Estimated by a model fitted to DFT

crystal, symmetry, system, theory, result
4H-SiC, "P63mc, #186", beryllium interstitial adjacent to vanadium replacing silicon, ML-predicted HSE06, binding energy (positive if they attract) (between neutral defects) 1.3 eV
alpha-quartz GeO2, P3121, vacant O site beside substitutional Be on the Ge sublattice, ML-HSE06, binding energy associated with Be_Ge(0) + v_O(0) → Be_Ge–v_O(0) 3.85 eV
alpha-Al2O3, -, P_O-Ni_i pair, surrogate HSE06, binding energy (positive if they attract) (P_O(+1) + Ni_i(+2) → P_O–Ni_i(+3)) 0.44 eV
m-ZrO2, -, W on the Zr sublattice in the first coordination shell of the Si-on-Zr substitution, ML-predicted HSE06, fixed-charge binding energy (q = +2) 0.68 eV
rutile SnO2, P42/mnm, F_i-N_i complex, ML-HSE06, fixed-charge binding energy for F_i(-1) + N_i(+1) → F_i–N_i(0) 1.11 eV
β-Ga2O3, C2/m, In occupying one Ga site directly beside Mn substituting for Ga, ML-estimated HSE06, binding energy (positive if they attract) (In_Ga(0) + Mn_Ga(+2) → In_Ga–Mn_Ga(+2)) -0.02 eV
wurtzite AlN, P63mc, Na substituting for Al paired with Na substituting for Al, surrogate HSE06, charge-conserving binding energy for Na_Al(0) + Na_Al(0) → Na_Al–Na_Al(0) 1.1 eV
monoclinic HfO2, -, scandium substituting for hafnium paired with tellurium on the oxygen site, ML-estimated HSE06, "energy lowering upon pairing, Sc_Hf(-1) + Te_O(+8) → Sc_Hf–Te_O(+7) 2.39 eV"
Si-I, -, interstitial H next to interstitial Li, ML-HSE06, binding energy (positive if they attract) (H_i(-1) + Li_i(+1) → H_i–Li_i(0)) 1.09 eV
zinc-blende GaAs, F-43m, C_As substitutional defect paired with the Ga_As substitutional defect at nearest-neighbour distance, ML-HSE06, "energy lowering upon pairing, C_As(-1) + Ga_As(-2) → C_As–Ga_As(-3) -0.47 eV"
tetragonal SrTiO3, -, Fe on Ti's site next to Se on O's site, ML-HSE06, energy released by the reaction Fe_Ti(0) + Se_O(+4) → Fe_Ti–Se_O(+4) 0.71 eV
zinc-blende InP, -, beryllium on the indium site next to scandium on the indium site, ML-HSE06, binding energy (positive if they attract) (Be_In(-1) + Sc_In(0) → Be_In–Sc_In(-1)) -0.01 eV
zinc-blende CdTe, F-43m, single I atom replacing Te paired with substitutional Sc on the Cd site at nearest-neighbour distance, estimated HSE06, binding energy for all-neutral constituents -0.07 eV
rutile TiO2, -, single Ni interstitial in the first coordination shell of one Ga atom in place of a host Ti atom, surrogate HSE06, binding energy associated with Ga_Ti(+1) + Ni_i(+2) → Ga_Ti–Ni_i(+3) 0.33 eV
bixbyite In2O3, Ia-3, Ge on In's site next to interstitial N, ML-predicted HSE06, complex binding energy for total charge 0 0.95 eV
wurtzite ZnO, -, Sc on the Zn sublattice with a single F atom replacing O as its nearest neighbour, ML-HSE06, neutral complex dissociation energy -0.66 eV